ML-r²SCAN+rVV10 predicts that V4B3AsSe8 in R3m has a best-axis ρλ of 76 ×10⁻¹⁶ Ω m².
ML-r2SCAN gives Ca$_{2}$PtTi$_{3}$Ag$_{4}$ in P$\bar{4}$m2 a ρλ of 21.9 ×10⁻¹⁶ Ω m².